Estimates for ideal, clean interfaces

Calculations on a film of La(111) on CoSi2(110) with ML-r²SCAN+rVV10 (remark: this method has passed no lab check, and failed one on pairs that react) yield a work of separation of 3.12 J/m².

Calculations on P63/mmc C(0001) on Pnma PbCl2(001) with ML-r²SCAN+rVV10 (remark: this method failed a lab check: work of separation) yield a work of separation of 0.25 J/m².

Calculations on the hexagonal Ti(10-10)/trigonal Sc2C(0001) interface with ML-r²SCAN+rVV10 yield a work of separation of 2.9 J/m².

Calculations on the orthorhombic Sr3Sn2O7(100)/cubic PbTiO3(110) interface with ML-r²SCAN+rVV10 yield a work of separation of 0.95 J/m².

Calculations on the orthorhombic TaNi3(010)/tetragonal NbPd3(112) interface with ML-r²SCAN+rVV10 yield a work of separation of 4.2 J/m².

Calculations on the hexagonal Ti3Al(10-10)/TiSi2(010) (Cmcm) interface with ML-r²SCAN+rVV10 yield a work of separation of 4.05 J/m².

Calculations on the hexagonal Dy(0001)/hexagonal GaN(0001)A interface with ML-r²SCAN+rVV10 (remark: this method failed a lab check: work of separation) yield a work of separation of 4 J/m².

Calculations on the cubic BaMoO3(110)/cubic Sc3InN(110) interface with ML-r²SCAN+rVV10 yield a work of separation of 1.94 J/m².

Calculations on the orthorhombic AuSn4(001)/tetragonal Fe2B(101) interface with ML-r²SCAN+rVV10 yield a work of separation of 2.41 J/m².

Calculations on Fd-3m LaRh2(100) on Fd-3m C(100) with ML-r²SCAN+rVV10 (remark: this method failed a lab check: work of separation) yield a work of separation of 4.84 J/m².

With ML-r²SCAN+rVV10, we obtain for the cubic TmIn3(110)/tetragonal NbTe4(100) interface a work of separation of 1.28 J/m².

With ML-r²SCAN+rVV10, we obtain for the hexagonal Pd2Ge(10-10)/hexagonal TaSi2(0001) interface a work of separation of 3.47 J/m².

With ML-r²SCAN+rVV10, we obtain for the rhombohedral Ni3S2(10-11)/cubic CoCr2O4(100) interface (remark: this method failed a lab check: work of separation) a work of separation of 1.39 J/m².

Calculations on the orthorhombic HfTe5(021)/hexagonal WB2(0001) interface with ML-r²SCAN+rVV10 yield a work of separation of 2.31 J/m².

Calculations on the orthorhombic PtGe(101)/hexagonal Be(10-11) interface with ML-r²SCAN+rVV10 yield a work of separation of 2.98 J/m².

Calculations on F-43m ScPtSb(110) on Fd-3m Si(110) with ML-r²SCAN+rVV10 yield a work of separation of 2.15 J/m².

Calculations on the tetragonal W2B(101)/orthorhombic Ga(100) interface with ML-r²SCAN+rVV10 yield a work of separation of 3.35 J/m².

Calculations on P63/mmc Hf3Al3C5(0001) on F-43m CdS(110) with ML-r²SCAN+rVV10 (remark: this method failed a lab check: work of separation) yield a work of separation of 1.72 J/m².

Calculations on the cubic KZnF3(100)/orthorhombic CaCl2(010) interface with ML-r²SCAN+rVV10 yield a work of separation of 0.83 J/m².

Calculations on the orthorhombic Au2O3(100)/cubic PbS(111) interface with ML-r²SCAN+rVV10 yield a work of separation of 1.24 J/m².

With ML-r²SCAN+rVV10, we obtain for Ir(111) on WSi-ended W5Si3(110) (W5Si3 structure) (remark: this method has passed no lab check, and failed one on pairs that react) a work of separation of 5.12 J/m².

Calculations on the tetragonal V3B2(201)/cubic Ba2MgWO6(110) interface with ML-r²SCAN+rVV10 (remark: this method failed a lab check: work of separation) yield a work of separation of 1.9 J/m².

With ML-r²SCAN+rVV10, we obtain for the tetragonal Pa(110)/tetragonal AgLaOS(001) interface (remark: this method failed a lab check: work of separation) a work of separation of 2.76 J/m².

With ML-r²SCAN+rVV10, we obtain for the W(111) (Pm-3n)/cubic YbPd(110) interface a work of separation of 3.22 J/m².

Calculations on the tetragonal Pt2Si(100)/tetragonal NbPd3(001) interface with ML-r²SCAN+rVV10 yield a work of separation of 4 J/m².

Calculations on the monoclinic MgWO4(010)/monoclinic ScNbO4(010) interface with ML-r²SCAN+rVV10 yield a work of separation of 1.68 J/m².

With ML-r²SCAN+rVV10, we obtain for the cubic Al(110)/hexagonal Re(0001) interface a work of separation of 3.62 J/m².

With ML-r²SCAN+rVV10, we obtain for the cubic BaSnO3(110)/cubic Rb2Te(110) interface a work of separation of 0.89 J/m².

Calculations on the tetragonal NbPd3(112)/hexagonal Tm(10-10) interface with ML-r²SCAN+rVV10 yield a work of separation of 3.58 J/m².

Calculations on the tetragonal CuInS2(110)/tetragonal AlInP2(112) [zincblende (110)] interface with ML-r²SCAN+rVV10 yield a work of separation of 1.62 J/m².

Calculations on Fm-3m LiCl(100) on I-42d AgInTe2(110) with ML-r²SCAN+rVV10 yield a work of separation of 0.19 J/m².

With ML-r²SCAN+rVV10, we obtain for the cubic HoTe(100)/cubic PaN(111) interface a work of separation of 1.97 J/m².